Learned estimates of DFT results for real and hypothetical materials.

1. Co2NbSe2 [Pnma], neutral vacant selenium site (Va_Se), Se-rich: ML-r2SCAN formation energy 2.83 eV
2. BiLuTe3 [R3m], neutral vacant tellurium site (Va_Te), Te-rich: ML-r2SCAN+rVV10 formation energy 2.14 eV
3. LiIn2Al2As3Se2 [I-4m2], neutral vacant selenium site (Va_Se), Se-rich: ML-r2SCAN+rVV10 formation energy 3.36 eV
4. V6GaSn [Pm-3], neutral vacant vanadium site (Va_V), V-rich: ML-r2SCAN formation energy 1.83 eV
5. NiFe2O4 [P2_1/c], neutral vacant nickel site (Va_Ni), Ni-rich: ML-r2SCAN+U formation energy 4.00 eV
6. SmRh2Ga2 [P4/nmm], neutral vacant gallium site (Va_Ga), Ga-rich: ML-r2SCAN formation energy 2.16 eV
7. 2H-AgAlO2, neutral vacant oxygen site (Va_O), O-rich: ML-r2SCAN formation energy 5.03 eV
8. Mg15CdSe8S8 [Fmm2], neutral vacant sulfur site (Va_S), S-rich: ML-HSE06 formation energy 4.14 eV
9. CdZn2(PO4)2 [P-1], neutral O vacancy, O-rich: ML-r2SCAN+rVV10 formation energy 4.44 eV
10. YMnAs [P4/nmm], neutral vacant manganese site (Va_Mn), Mn-rich: ML-r2SCAN formation energy 0.53 eV
11. α-Bi2Mo3O12, neutral vacant oxygen site (Va_O), O-rich: ML-r2SCAN formation energy 3.66 eV
12. PdTe2 [Pnnm], neutral vacant tellurium site (Va_Te), Te-rich: ML-r2SCAN formation energy 1.21 eV
13. Pt2Mg3 [P-3m1], neutral vacant magnesium site (Va_Mg), Mg-rich: ML-r2SCAN formation energy 2.33 eV
14. Li3Y4AgSe2S6 [C2/m], neutral vacant lithium site (Va_Li), Li-rich: ML-r2SCAN+rVV10 formation energy 2.86 eV
15. YAu2 [Imma], neutral vacant yttrium site (Va_Y), Y-rich: ML-r2SCAN formation energy 3.35 eV
16. Ti3Al3P [Fd-3m], neutral vacant phosphorus site (Va_P), P-rich: ML-r2SCAN formation energy 3.33 eV